All results below come from a machine-learned surrogate that estimates what the named method would give; none is a calculation or measurement. Some random noise has been added.

The value we adopt for the ML-r²SCAN+rVV10 relaxed work of separation (cost per unit area of detaching the film, with the impurity on the more favourable face) of the Ta(110)/Fe2P-structured Pd$_2$Si(10$\bar{1}$1) stack with 12.9 atoms/nm² of S between the layers (remark: this method has passed no lab check, and failed one on pairs that react) is about 1.0 J/m2.
ML-hybrid DFT (HSE06) binding energy of the complex (neutral defects, energy released on pairing) for Cr on Si's site next to Li on Si's site in diamond cubic Si (Fd-3m): 1.9 eV.
Going by ML-DFT (r2SCAN), the segregation energy (energy change on moving the dopant from inside the semiconductor to its most stable interface site) for the GdSi$_2$ (ThSi2 type)/Si(110) interface with a single Se atom replacing Si (remark: an idealized interface) should be -3.2 eV.
The ML-hybrid DFT (HSE06) prediction for the binding energy of the complex (neutral pair from neutral constituents, energy cost of separating the pair) of Ga on Si's site next to Re on Si's site in α-quartz SiO2 (P3221) is 2.9 eV.
Entry for a vacant site bordered by four P in substitutional positions in Ge after capturing the Ti_i defect: ML-hybrid DFT (HSE06) interstitial binding energy (relative to the existing neutral cluster and a distant neutral interstitial, positive if bound) = 3.3 eV.
Estimated complex binding energy (positive if bound) for neutral defects for a pair made of a Cd dopant on a Si site and a Fe dopant on a Si site in zinc blende Si0.5Ge0.5 (alloy with ordered site occupancy) (ML-hybrid DFT (HSE06)): 0.65 eV.
For the association energy (neutral defects, energy released on pairing) of Mo on Ge's site next to interstitial H in rutile GeO2 (P42/mnm), ML-hybrid DFT (HSE06) yields 2.61 eV.
ML-hybrid DFT (HSE06) puts the binding energy (neutral pair from neutral constituents, positive means attraction) for the Fe interstitial neighboring the Hf interstitial in InGaZnO4 (#10, an ordered alloy) at -0.2 eV.
Evaluating the bulk-to-interface segregation energy for one Fe atom in an interstitial position at the interface between Pt$_3$Ga and Si(001) (remark: an idealized interface) with ML-DFT (r2SCAN) gives about -2.0 eV.
In the case of the Ag-on-Mo substitution next to C substituting for S in monolayer MoS$_2$, the defect binding energy (pair and separate parts all uncharged, positive means bound) from ML-hybrid DFT (HSE06) is 1.04 eV.
This section concerns the Ni$_2$Si/Ge(001) interface with one Cu atom in an interstitial position (remark: an idealized interface), whose dopant segregation energy (best interface site relative to the semiconductor interior, negative if the interface is preferred) in ML-DFT (r2SCAN) is about -1.81 eV.
The segregation energy obtained with ML-DFT (r2SCAN) for Ag at an interstitial site located at the SiGe(110)/Hf$_5$Si$_3$ (Mn5Si3 type) boundary (remark: an idealized interface) is -1.5 eV.
The ML-DFT (r2SCAN) value of the energy of segregation (dopant at the optimal interface site minus dopant in the semiconductor) for C occupying one Si site at the interface that SiGe(001) forms with GdSi (remark: an idealized interface) is -2.33 eV.
For the Re-Fe pair (Re_{Si}–Fe_{i}) in elemental silicon-I, ML-hybrid DFT (HSE06) gives the binding energy Eb (neutral defects, > 0 is attractive) as about 1.7 eV.
